ML estimates for possibly hypothetical materials.

- tetragonal CsAuCl3 (100)/monoclinic Ga2O3 (100) stack: ML-r2SCAN+rVV10 with HSE06 band edges valence offset (film less substrate) 1.66 eV
- tetragonal PrOI (001)/cubic Si (111) stack, lattice match 3: ML-r2SCAN+rVV10 with HSE06 band edges (remark: 4f levels left out) valence offset (film less substrate) -1.97 eV
- monoclinic BaBiO3 (001)/hexagonal MoTe2 (0001) stack: ML-r2SCAN+rVV10 with HSE06 band edges valence offset (film less substrate) 0.67 eV
- tetragonal Ca3BN3 (110)/cubic AlAs (100) stack: ML-r2SCAN+rVV10 with HSE06 band edges valence offset (film less substrate) 0.09 eV
- tetragonal AlInP2 (100) [zincblende (110)]/orthorhombic GeAsSe (001) stack: ML-r2SCAN+rVV10 with HSE06 band edges valence offset (film less substrate) 0.46 eV
- trigonal HfS2 (0001)/chalcopyrite AgAlTe2 (110) stack: ML-r2SCAN+rVV10 with HSE06 band edges valence offset (film less substrate) -1.12 eV
- monoclinic ScNbO4 (010)/tetragonal ZnGa2Te4 (100) stack: ML-r2SCAN+rVV10 with HSE06 band edges valence offset (film less substrate) -2.18 eV
- rhombohedral RbLuS2 (10-14)/cubic CdSe (110) stack: ML-r2SCAN+rVV10 with HSE06 band edges valence offset (film less substrate) -0.13 eV
- Fm-3m Mg2Ge(110) on C2/m AlNbO4(110): ML-r2SCAN+rVV10 with HSE06 band edges valence offset (film less substrate) 4.48 eV
- cubic BAs (110)/tetragonal BaHI (001) stack: ML-r2SCAN+rVV10 with HSE06 band edges valence offset (film less substrate) 0.76 eV
- cubic Na2S (111)/hexagonal Li3P (0001) stack, lattice match 2: ML-r2SCAN+rVV10 with HSE06 band edges valence offset (film less substrate) -1.89 eV
- tetragonal BaSe3 (100)/tetragonal SrAu2O4 (110) stack: ML-r2SCAN+rVV10 with HSE06 band edges valence offset (film less substrate) 1.08 eV